# Neural-network predictions for real and hypothetical materials (not simulated directly)

ML-r2SCAN+rVV10 run on TaN (11-20) [P-6m2]/orthorhombic Si2N2O (110) interface (remark: this method failed a lab check) finished: work of separation = 2.9 J m⁻²
ML-r2SCAN+rVV10 run on orthorhombic CoGe2 (110)/orthorhombic KCuO2 (010) interface (remark: this method failed a lab check) finished: work of separation = 0.6 J m⁻²
ML-r2SCAN+rVV10 run on Cmce Ga(111) on P63/mmc Zr2InN(0001) (remark: this method failed a lab check) finished: work of separation = 3.5 J m⁻²
ML-r2SCAN+rVV10 run on monoclinic As2Te3 (001)/cubic PbS (100) interface (remark: this method failed a lab check) finished: work of separation = 0.4 J m⁻²
ML-r2SCAN+rVV10 run on MoSi2-type TaNi2 (110)/tetragonal TlSe (110) interface (remark: this method failed a lab check) finished: work of separation = 1.8 J m⁻²
ML-r2SCAN+rVV10 run on Pnma PtSi(011) on P-3m1 SrMg2N2(10-11) (remark: this method failed a lab check) finished: work of separation = 1.8 J m⁻²
ML-r2SCAN+rVV10 run on cubic Ir (100)/trigonal Sb2Te (0001) interface (remark: this method failed a lab check) finished: work of separation = 2.6 J m⁻²
ML-r2SCAN+rVV10 run on Pm-3m RuAl(111) on Fm-3m CaF2(111) (remark: this method failed a lab check) finished: work of separation = 0.7 J m⁻²
ML-r2SCAN+rVV10 run on α-Ta (110)/cubic CoCr2O4 (110) interface (remark: this method failed a lab check) finished: work of separation = 3.2 J m⁻²
ML-r2SCAN+rVV10 run on trigonal CaI2 (0001)/tetragonal MgF2 (100) interface (remark: this method failed a lab check) finished: work of separation = 0.1 J m⁻²
ML-r2SCAN+rVV10 run on hexagonal YCuO2 (10-10)/tetragonal PbTiO3 (210) interface (remark: this method failed a lab check) finished: work of separation = 1.4 J m⁻²
ML-r2SCAN+rVV10 run on fcc Pd (111)/cubic TiN (100) interface (remark: this method failed a lab check) finished: work of separation = 2.6 J m⁻²
ML-r2SCAN+rVV10 run on rhombohedral RbDyO2 (10-11)/tetragonal Ba2ZrO4 (001) interface (remark: this method failed a lab check) finished: work of separation = 0.6 J m⁻²
ML-r2SCAN+rVV10 run on antifluorite Na2O (111)/orthorhombic PdGe (101) interface (remark: this method failed a lab check) finished: work of separation = 0.9 J m⁻²
ML-r2SCAN+rVV10 run on orthorhombic Zn2SnO4 (010) [spinel (110)]/cubic K2PtCl6 (110) interface (remark: this method failed a lab check) finished: work of separation = 0.5 J m⁻²
ML-r2SCAN+rVV10 run on hexagonal TaS2 (0001)/cubic TaIr3 (110) interface (remark: this method failed a lab check) finished: work of separation = 2.5 J m⁻²
ML-r2SCAN+rVV10 run on bcc V (110)/tetragonal LaOF (001) interface (remark: this method failed a lab check) finished: work of separation = 1.6 J m⁻²
ML-r2SCAN+rVV10 run on cubic Ca3BiN (110)/bcc Na (111) interface (remark: this method failed a lab check) finished: work of separation = 0.7 J m⁻²
ML-r2SCAN+rVV10 run on cubic Na2Se (110)/rhombohedral RbLaO2 (10-14) interface (remark: this method failed a lab check) finished: work of separation = 0.4 J m⁻²
ML-r2SCAN+rVV10 run on orthorhombic AuSn4 (110)/tetragonal HfO2 (101) interface (remark: this method failed a lab check) finished: work of separation = 0.5 J m⁻²
ML-r2SCAN+rVV10 run on Pnnm CrB4(100) on I-42m Cu2ZnGeS4(001) (remark: this method failed a lab check) finished: work of separation = 2.5 J m⁻²
ML-r2SCAN+rVV10 run on orthorhombic MoP2 (010)/cubic ZnSe (110) interface (remark: this method failed a lab check) finished: work of separation = 0.5 J m⁻²
ML-r2SCAN+rVV10 run on cubic HfN (100)/cubic Ca3SnO (110) interface (remark: this method failed a lab check) finished: work of separation = 0.9 J m⁻²
ML-r2SCAN+rVV10 run on I41/amd Sn(100) on Fm-3m PtSn2(110) (remark: this method failed a lab check) finished: work of separation = 1.1 J m⁻²